* Ba9Y3Zn27Cu17 in I-4m2, (310) facet: ML-r2SCAN meta-GGA γ_surf 0.81 J/m²
* ErScIn in P6_3/mmc, (10-10) facet: ML-r2SCAN meta-GGA γ_surf 1.27 J/m²